Estimated by a model fitted to DFT

formula	symmetry	system	method	result
monoclinic ordered Hf0.5Zr0.5O2	Pc	zirconium divacancy, ordered arrangement of the alloy atoms	ML-estimated HSE06	binding energy (positive if they attract) (v_Zr(-2) + v_Zr(-2) → v_Zr–v_Zr(-4)) 1.02 eV
hexagonal gallium nitride	-	defect pair of a La atom occupying a Ga lattice site and a vacant Ga site	ML-HSE06	binding energy (positive if they attract) (La_Ga(0) + v_Ga(0) → La_Ga–v_Ga(0)) 1.31 eV
cubic zirconium nitride (ZrN)	Fm-3m	Zr-vacancy-assisted migration of Zr-site Re, rock-salt	surrogate r2SCAN	migration barrier 4.09 eV
HfSiO4	I41/amd	Ru migration by the interstitial mechanism, zircon-type, charge +3	surrogate r2SCAN	migration barrier 1.42 eV